Task: estimate the ML-r2SCAN+rVV10 result for the (100) monoclinic intermetallic La3Pt4Al7 surface (C2/m, monoclinic).
Answer: surface energy γ 1.37 J m⁻²